F-terminated diamond(110) contacted by PdCu by ML-r2SCAN => interface energy E_int -3.51 J m-2
Sc5Si3 on GaN(10-10) by ML-r2SCAN => interface energy E_int -0.20 J m-2
Ge(100) contacted by NbMnGe by ML-r2SCAN => interface energy E_int 1.63 J m-2
O-terminated diamond(111) contacted by La₂Sn₅ by ML-r2SCAN => interface energy E_int -3.96 J m-2
AlGaSb₂(001) contacted by Ni₂Ga₃ by ML-r2SCAN => interface energy E_int 0.95 J m-2
Si(100) contacted by WNi₄, with interfacial In by ML-r2SCAN => interface energy E_int -0.10 J m-2
Ti2AlC on BP(110) by ML-r2SCAN => interface energy E_int -0.12 J m-2
Pd3Sn on Si(111), with segregated S by ML-r2SCAN => interface energy E_int -0.08 J m-2